Machine-learning estimates, not calculations

According to surrogate r2SCAN+rVV10, δ-TaNi<sub>3</sub>(100) deposited on hexagonal SrAgP(0001) (remark: this method failed a lab check: work of separation) has a work of separation per unit area of 2.29 J/m2. According to surrogate r2SCAN+rVV10, orthorhombic Pd<sub>3</sub>B(110) deposited on hexagonal Mo<sub>2</sub>GaC(10-12) has a work of separation per unit area of 3.26 J/m2. At the surrogate r2SCAN+rVV10 level, tetragonal Ta<sub>2</sub>Ni(110) deposited on hexagonal Mg(10-10) shows a work of separation per unit area of 2.94 J/m2. According to surrogate r2SCAN+rVV10, tetragonal GeO<sub>2</sub>(110) deposited on rhombohedral Ag<sub>3</sub>AsSe<sub>3</sub>(11-20) has a work of separation per unit area of 0.5 J/m2. According to surrogate r2SCAN+rVV10, monoclinic TaSb<sub>2</sub>(10-1) deposited on tetragonal TaP(001) has a work of separation per unit area of 2.67 J/m2. According to surrogate r2SCAN+rVV10, the BiOCl(001)–Mo(110) interface (remark: this method failed a lab check: a work of adhesion's change between two substrates) has an interface separation energy of 0.77 J/m2. According to surrogate r2SCAN+rVV10, the Li<sub>2</sub>O(111)–Ag(111) interface (remark: this method failed a lab check: a work of adhesion's change between two substrates) has an interface separation energy of 0.59 J/m2. According to surrogate r2SCAN+rVV10, tetragonal Mo<sub>5</sub>Si<sub>3</sub>(100) deposited on orthorhombic TiSi(210) has a work of separation per unit area of 3.88 J/m2. According to surrogate r2SCAN+rVV10, hexagonal NbSe<sub>2</sub>(0001) deposited on cubic ZrB<sub>12</sub>(111) has a work of separation per unit area of 1.4 J/m2. According to surrogate r2SCAN+rVV10, NiAl(110) on Ti-ended Ti3SiC2(0001) (312 MAX structure) (remark: this method has passed no lab check, and failed one on pairs that react) has an interface separation energy of 4.09 J/m2. At the surrogate r2SCAN+rVV10 level, Pnma HfSi(110) on I41md NbAs(103) shows a work of separation per unit area of 2.31 J/m2. At the surrogate r2SCAN+rVV10 level, cementite-type Cr<sub>3</sub>C(001) deposited on trigonal HfSe<sub>2</sub>(0001) (remark: this method failed a lab check: work of separation) shows a work of separation per unit area of 1.73 J/m2. At the surrogate r2SCAN+rVV10 level, Pm-3m CoAl(110) on Fm-3m LiCl(100) (remark: this method failed a lab check: work of separation) shows a work of separation per unit area of 0.25 J/m2. According to surrogate r2SCAN+rVV10, Fm-3m HoS(100) on I41/amd YSi2(001) has a work of separation per unit area of 1.5 J/m2. According to surrogate r2SCAN+rVV10, cubic HoTl(100) deposited on H-phase Ti<sub>2</sub>AlN(0001) has a work of separation per unit area of 3.3 J/m2. According to surrogate r2SCAN+rVV10, tetragonal HfH<sub>2</sub>(101) deposited on fcc Cu(110) has a work of separation per unit area of 2.57 J/m2. According to surrogate r2SCAN+rVV10, tetragonal TiAl<sub>3</sub>(101) deposited on hexagonal MoP(0001) has a work of separation per unit area of 4.25 J/m2. According to surrogate r2SCAN+rVV10, anti-K2NiF4-type Ca<sub>4</sub>P<sub>2</sub>O(110) deposited on cubic Ge(100) has a work of separation per unit area of 1.08 J/m2. According to surrogate r2SCAN+rVV10, the Ta<sub>2</sub>O<sub>5</sub>(111)–CuPd(110) interface (remark: this method failed a lab check: a work of adhesion's change between two substrates) has an interface separation energy of 1.09 J/m2. According to surrogate r2SCAN+rVV10, tetragonal Ba<sub>3</sub>TiS<sub>5</sub>(001) deposited on cubic SrZrO<sub>3</sub>(100) has a work of separation per unit area of 0.98 J/m2. According to surrogate r2SCAN+rVV10, tetragonal TiAl(110) deposited on defect chalcopyrite ZnIn<sub>2</sub>Se<sub>4</sub>(001) (remark: this method failed a lab check: work of separation) has a work of separation per unit area of 2.02 J/m2. At the surrogate r2SCAN+rVV10 level, rhombohedral NaScO<sub>2</sub>(0001) deposited on tetragonal SrWO<sub>4</sub>(101) shows a work of separation per unit area of 1.14 J/m2. At the surrogate r2SCAN+rVV10 level, hexagonal ZrB<sub>2</sub>(11-20) deposited on face-centered cubic Al(111) shows a work of separation per unit area of 3.24 J/m2. According to surrogate r2SCAN+rVV10, monoclinic CuAl(11-2) deposited on cubic GeTe(100) (remark: this method failed a lab check: work of separation) has a work of separation per unit area of 1.23 J/m2.